Estimates for ideal, clean interfaces

Q: What does ML-predicted r2SCAN+rVV10 give for I41/amd Sn(110) on Immm K2PtS2(001) (remark: this method failed a lab check: work of separation)?
A: The ideal work of separation (W_sep) is 0.36 J/m^2.